Estimated by a model fitted to DFT

| formula | symmetry | system | method | result |
|---|---|---|---|---|
| β-Ga2O3 | C2/m | Nb on Ga's site next to Si on Ga's site | ML-predicted DFT-HSE06 | binding energy (energy released on pairing) for E_F = E_v + E_g/2 -0.5 eV |
| alpha-aluminium oxide | - | In-Si pair (In_{Al}–Si_{Al}) | ML-estimated DFT-HSE06 | binding energy (energy released on pairing) for In_{Al}⁰ + Si_{Al}⁺ → (In_{Al}-Si_{Al})⁺ 0.09 eV |
| wurtzite GaN | P63mc | Ba on Ga's site next to P on N's site | ML-DFT-HSE06 | binding energy (energy released on pairing) for Ba_{Ga}⁺ + P_{N}⁰ → (Ba_{Ga}-P_{N})⁺ 0.6 eV |
| monoclinic hafnium dioxide | - | As-W pair (As_{Hf}–W_{Hf}) | ML-DFT-HSE06 | binding energy (energy released on pairing) for As_{Hf}⁻ + W_{Hf}⁺ → (As_{Hf}-W_{Hf})⁰ 0.52 eV |
| bixbyite yttrium(III) oxide | - | K-O pair (K_{Y}–Oᵢ) | estimated DFT-HSE06 | binding energy (energy released on pairing) for neutral pair from neutral constituents 1.44 eV |
| CuAu-type InGaAs₂ | - | Al-Si pair (Al_{Ga}–Si_{Ga}), compositionally ordered alloy | estimated DFT-HSE06 | binding energy (energy released on pairing) for Al_{Ga}⁰ + Si_{Ga}⁺ → (Al_{Ga}-Si_{Ga})⁺ -0.03 eV |
| carbon | #227 | Mg-Ni pair (Mg_{C}–Niᵢ) | estimated DFT-HSE06 | binding energy (energy released on pairing) for Mg_{C}⁻ + Niᵢ⁰ → (Mg_{C}-Niᵢ)⁻ 3.52 eV |
| rhombohedral LaAlO3 | R-3c | B on La's site next to Ge on Al's site | surrogate DFT-HSE06 | binding energy (energy released on pairing) for p-type limit, E_F = E_v -0.17 eV |
| diamond cubic silicon | - | Au-Pt pair (Au_{Si}–Pt_{Si}) | surrogate DFT-HSE06 | binding energy (energy released on pairing) for Au_{Si}⁰ + Pt_{Si}⁰ → (Au_{Si}-Pt_{Si})⁰ 1.48 eV |
| monoclinic zirconium oxide | - | C-Sc pair (C_{Zr}–Sc_{Zr}) | surrogate DFT-HSE06 | binding energy (energy released on pairing) for C_{Zr}⁰ + Sc_{Zr}⁻ → (C_{Zr}-Sc_{Zr})⁻ 0.29 eV |
| HZO | #7 | N-Li pair (N_{O}–Liᵢ), compositionally ordered alloy | surrogate DFT-HSE06 | binding energy (energy released on pairing) for neutral pair from neutral constituents 3.75 eV |
| rutile TiO2 | P42/mnm | Mo on Ti's site next to W on Ti's site | estimated DFT-HSE06 | binding energy (energy released on pairing) for Mo_{Ti}²⁺ + W_{Ti}²⁺ → (Mo_{Ti}-W_{Ti})⁴⁺ -0.01 eV |
| w-aluminum nitride | - | P-Zr pair (P_{Al}–Zr_{Al}) | estimated DFT-HSE06 | binding energy (energy released on pairing) for P_{Al}²⁻ + Zr_{Al}⁰ → (P_{Al}-Zr_{Al})²⁻ 1.55 eV |
| 3C-gallium(III) phosphide | - | Ta-Co pair (Ta_{Ga}–Coᵢ) | estimated DFT-HSE06 | binding energy (energy released on pairing) for Ta_{Ga}⁰ + Coᵢ⁺ → (Ta_{Ga}-Coᵢ)⁺ 0.47 eV |
| rutile stannic oxide | - | Ca-Fe pair (Ca_{Sn}–Feᵢ) | ML-estimated DFT-HSE06 | binding energy (energy released on pairing) for neutral pair from neutral constituents 5.05 eV |
| 3C-silicon carbide | - | Be-In pair (Be_{Si}–In_{Si}) | estimated DFT-HSE06 | binding energy (energy released on pairing) for neutral pair from neutral constituents 0.62 eV |